Learned estimates of DFT results for real and hypothetical materials

formula; theory; remark; result
interface between a-DyO and WS2 monolayer; ML-r²SCAN with hybrid band edges; "a learned potential made the glass; this method failed a lab check; 4f levels left out"; ΔE_c (DyO minus WS2) 2.21 eV
interface between a-Y0.9Hf0.1O1.55 and MoS2 monolayer; ML-r²SCAN with hybrid band edges; "a learned potential made the glass; this method failed a lab check"; ΔE_c (Y0.9Hf0.1O1.55 minus MoS2) 3.42 eV